Surrogate-model predictions

Task: estimate the surrogate HSE06 hybrid DFT result for a Zr dopant on a W site adjacent to a Br dopant on a S site in tungstenite (WS₂) (P6₃/mmc).
Answer: binding energy Eb (positive = bound) for EF at the CBM 1.23 eV

Task: estimate the surrogate HSE06 hybrid DFT result for Ag on Si's site next to interstitial C in diamond cubic Si (Fd-3m) (remark: shallow levels aren't counted).
Answer: (-2/-1) defect level above the top of the valence band 1.14 eV

Task: estimate the estimated HSE06 hybrid DFT result for a Na dopant on a Si site adjacent to a Mg dopant on a Si site in zircon-type HfSiO₄ (remark: shallow levels aren't counted).
Answer: (-4/-3) defect level above the top of the valence band 3.34 eV

Task: estimate the ML-estimated HSE06 hybrid DFT result for a Sc dopant on a Ga site adjacent to an Ag dopant on a Ga site in β-Ga₂O₃.
Answer: binding energy Eb (positive = bound) for Ag_Ga⁰ + Sc_Ga⁰ -> (Ag_Ga-Sc_Ga)⁰ 0.08 eV

Task: estimate the estimated HSE06 hybrid DFT result for the K interstitial adjacent to an O vacancy defect in monoclinic HfO₂.
Answer: binding energy Eb (positive = bound) for Vac_O⁻¹ + Kᵢ⁰ -> (Vac_O-Kᵢ)⁻¹ 1.53 eV

Q: What does ML-predicted HSE06 hybrid DFT give for Zn on Mg's site next to a vacancy of O in MgO (Fm-3m)?
A: The binding energy Eb (positive = bound) for neutral pair from neutral constituents is 0.76 eV.

Task: estimate the ML-HSE06 hybrid DFT result for a S dopant on a N site adjacent to an Al antisite on the N site in w-AlN (remark: shallow levels aren't counted).
Answer: (0/+1) defect level below the bottom of the conduction band 1.94 eV

Q: What does ML-predicted HSE06 hybrid DFT give for the Fe interstitial adjacent to a Cu dopant on a Si site in alpha-quartz SiO₂ (P3₂21)?
A: The binding energy Eb (positive = bound) for Cu_Si⁻³ + Feᵢ⁰ -> (Cu_Si-Feᵢ)⁻³ is 1.07 eV.

Task: estimate the ML-estimated HSE06 hybrid DFT result for Cd on Ga's site next to Zn on Ga's site in wurtzite GaN (P63mc) (remark: shallow levels aren't counted).
Answer: (0/+1) defect level above the top of the valence band 0.08 eV

Task: estimate the estimated HSE06 hybrid DFT result for the Co interstitial adjacent to an Y dopant on a Ga site in CuAu-I ordered In₀.₅Ga₀.₅As (P-4m2) (an ordered alloy).
Answer: binding energy Eb (positive = bound) for EF at the VBM 0.12 eV

Q: What does ML-estimated HSE06 hybrid DFT give for Ge on Al's site next to Mo on La's site in rhombohedral LaAlO3 (R-3c)?
A: The binding energy Eb (positive = bound) for Ge_Al⁺¹ + Mo_La⁺¹ -> (Ge_Al-Mo_La)⁺² is -0.03 eV.

Q: What does estimated HSE06 hybrid DFT give for Sr interstitial migration in zinc-blende ZnSe (doubly positive)?
A: The migration barrier is 1.26 eV.